These notes report only estimates from a machine-learned model of what the named methods would give, not calculations or measurements. Some random noise has been added.

What does ML-predicted HSE06 give for the binding energy (separated minus paired, all defects neutral) of rutile GeO2 with Zn at an interstitial site sitting right next to Cr at a site normally held by Ge? about 2.96 eV.
System: the product of the Ta interstitial falling into the O monovacancy in SnO; functional: ML-predicted HSE06; complex binding energy (sum of the two neutral formation energies minus that of the neutral pair): about 0.3 eV.
As for the W_i defect at an interface site in the Fe (bcc)/Ge(110) stack (remark: an idealized interface), the bulk-to-interface segregation energy with ML-predicted r2SCAN comes out at -2.9 eV.
For reference, the ML-predicted r2SCAN+rVV10 separation energy per unit area (after relaxation, impurity kept on the side that minimizes the energy) for La(001) bonded to GaN(11-20) (wurtzite structure) with Al at 0.33 monolayer coverage in between (remark: this method failed its lab check) is 2.8 J/m².
For a system consisting of a defect pair in SiGe (F-43m) with Ga at a site normally held by Si next to Pt on the Ge sublattice, the ML-predicted HSE06 pair binding strength (energy by which the neutral pair lies below its separate neutral constituents) is 0.3 eV.
Within the ML-predicted HSE06 approximation, the pairing energy (isolated neutral defects minus neutral pair, positive if bound) for a substitutional Ti atom in the first coordination shell of a single F interstitial in germanium takes the value 2.0 eV.
Applied to the nearest-neighbour pair of Cd on the Si sublattice and a single Nb atom replacing Ge in SiGe (F-43m), ML-predicted HSE06 gives the neutral-state binding energy as about 1.3 eV.
Question: For SiGe with Cu substituting for Si sitting right next to N substituting for Ge (remark: all defects neutral), what is the binding energy in ML-predicted HSE06? Answer: about 2.0 eV.
The ML-predicted HSE06 pair dissociation energy (energy needed to split the neutral pair into isolated neutral defects) for a pair of adjacent defects in hexagonal La2O3 comprising Sc at an interstitial site and one B atom in an interstitial position is about 1.57 eV.
Going by ML-predicted r2SCAN, the separation energy per unit area (after relaxation, impurity kept on the side that minimizes the energy) for the Pd(111)/PdCoO2(01-12) (delafossite structure) junction incorporating an amount of B equivalent to 0.12 ML (remark: not checked against measurements) should be about 1.8 J/m².
This section concerns wurtzite BeO with one N atom in an interstitial position sitting right next to the H-on-O substitution, whose defect-pair binding energy (all species neutral, positive for attraction) in ML-predicted HSE06 is about 5.1 eV.
According to ML-predicted r2SCAN+rVV10, the relaxed work of adhesion for Os(0001) deposited over 6.9 atoms of B per square nanometre on B-ended NbB2(0001) (aluminium diboride structure) (remark: this method has passed no lab check, and failed one on pairs that react) equals 3.63 J/m2.
With the ML-predicted HSE06 functional, the trapping energy (energy released when the neutral cluster binds one more neutral interstitial) for the complex formed when interstitial W joins a cluster of two Al substituted next to a vacancy in Ge works out to 3.3 eV.
The ML-predicted r2SCAN number for the interface segregation energy (referenced to the dopant inside the semiconductor, negative if the best interface site attracts it) of the amorphous La0.6Al0.4O1.5/Ge(001) heterointerface hosting Mg on a host lattice site (remark: an idealized interface; a learned potential made the glass) is about -2.0 eV.
ML-predicted r2SCAN predicts the work of separation after relaxation for a layer of Tl(0001) on a substrate of rock salt-type TiC(001) with 10.0 atoms/nm² of O sandwiched between them (remark: not checked against measurements) to be 0.63 J/m2.
